Learned estimates of DFT results for possibly hypothetical materials

Within ML-r2SCAN, CoGa2Al12Hf in Amm2 is found to have an ωp of 4.52 eV.

SrMg4Pt2 in P42/mnm was studied in ML-r2SCAN, where its ωp equals 4.75 eV.

Within ML-r2SCAN, CuIr2Zr3Si3 in P-62m is found to have an ωp of 2.79 eV.

Th5Yb2Na2 in P-3m1 was studied in ML-r2SCAN+rVV10, where its ωp equals 2.12 eV.

Within ML-r2SCAN, Co4ZrAl in F-43m is found to have an ωp of 3.32 eV.

Al4RuMg in Pmma was studied in ML-r2SCAN, where its ωp equals 4.19 eV.

Within ML-r2SCAN, Sc6FeSb2 in P-62m is found to have an ωp of 1.79 eV.

Ca3Ag4Si2 in C2/m was studied in ML-r2SCAN, where its ωp equals 3.47 eV.

Au6PtPdCa2 in C2/m was studied in ML-r2SCAN, where its ωp equals 4.19 eV.

Au30Pd3Ga5Mn2 in Pmn21 was studied in ML-r2SCAN, where its ωp equals 4.78 eV.

Fe5Sb in Cmmm was studied in ML-r2SCAN, where its ωp equals 5.00 eV.

Al2GaSc in P4/mmm was studied in ML-r2SCAN, where its ωp equals 6.23 eV.

Within ML-r2SCAN, Ru4Mg4Y3 in Immm is found to have an ωp of 2.99 eV.

Within ML-r2SCAN, La8Al2In in C2/m is found to have an ωp of 2.23 eV.

Ru9AgMg2 in P4/mmm was studied in ML-r2SCAN, where its ωp equals 4.63 eV.

Within ML-r2SCAN, Ga12CrHf3 in P4/mmm is found to have an ωp of 4.83 eV.

Within ML-r2SCAN, BaSrPt4 in F-43m is found to have an ωp of 4.02 eV.

Y6AsS4 in Cmcm was studied in ML-r2SCAN, where its ωp equals 2.44 eV.

Ga2Hf3Ge3As4 in Cmcm was studied in ML-r2SCAN, where its ωp equals 3.40 eV.

Within ML-r2SCAN, Ni9MnSb2 in P4/mmm is found to have an ωp of 2.53 eV.

ZnBa2AsO6 in R-3 was studied in ML-r2SCAN, where its ωp equals 1.84 eV.

BaLa3Mg4 in Pmmm was studied in ML-r2SCAN, where its ωp equals 2.55 eV.

Within ML-r2SCAN, Au3PdCa4 in Pmm2 is found to have an ωp of 4.39 eV.

Within ML-r2SCAN, ScPd2P in Cmcm is found to have an ωp of 3.68 eV.

Within ML-r2SCAN, Bi2TaHf3B5 in Cmcm is found to have a r2SCAN plasma frequency of 3.87 eV.

Within ML-r2SCAN, CuTi3HfN3 in Cccm is found to have an ωp of 3.25 eV.

Rh4In15Al9Sr12 in I4/mmm was studied in ML-r2SCAN, where its ωp equals 2.36 eV.

Within ML-r2SCAN, In5AgCa in P4/mmm is found to have an ωp of 6.34 eV.

Within ML-r2SCAN, TiSnTe in Pbca is found to have an ωp of 1.46 eV.

Lu5Si3B in P63/mcm was studied in ML-r2SCAN, where its ωp equals 2.56 eV.

Within ML-r2SCAN, Al5La3 in Cmcm is found to have an ωp of 2.16 eV.

Within ML-r2SCAN, Ni9Fe2Be8Mn3Ca6Ge12 in R-3m is found to have an ωp of 2.37 eV.